formula & functional & remark & zero-frequency dielectric constant \\
\hline
amorphous Bi$_{19.4}$Zr$_{13.2}$Hf$_4$O$_{63.4}$ & ML-r2SCAN meta-GGA & a learned potential made the glass & 25 \\
amorphous Si$_{21.1}$P$_{6.2}$W$_{3.7}$O$_{68.9}$ & ML-r2SCAN meta-GGA & a learned potential made the glass & 4.7 \\
amorphous Si51Al31Ti10Ba8 oxide & ML-r2SCAN meta-GGA & a learned potential made the glass & 6.6 \\
amorphous Si$_{29.4}$Al$_{10.7}$B$_{2.6}$O$_{14.9}$N$_{42.5}$ & ML-r2SCAN meta-GGA & a learned potential made the glass & 8 \\